These calculated values have been blurred a little, so none is exact

| Crystal | Space group | System | Theory | Remark | Result |
|---|---|---|---|---|---|
| ferroelectric orthorhombic HfO2 | - | interstitial O directly beside Ti substituting for Hf | approximate HSE06 | - | energy lowering upon pairing, Ti_Hf(0) + O_i(0) → Ti_Hf–O_i(0) 0.49 eV |
| Hf0.5Zr0.5O2 in hafnia's polar orthorhombic form, with Hf and Zr in alternate (001) planes | - | nearest-neighbour configuration of a single Ti atom replacing Hf and a single Al atom replacing Zr | approximate HSE06 | - | energy of the -1/-2 transition above the valence band top 4.42 eV |
| alpha-Al2O3 | R-3c | F on O's site next to Zr on Al's site | approximate HSE06 | - | binding energy (positive if they attract) (F_O(-1) + Zr_Al(0) → F_O–Zr_Al(-1)) 2.22 eV |
| wurtzite GaN | - | S on N's site next to interstitial F | approximate HSE06 | the host may rearrange around S_N–F_i(+2) | +2/0 transition level relative to the CBM (downward) 2.41 eV |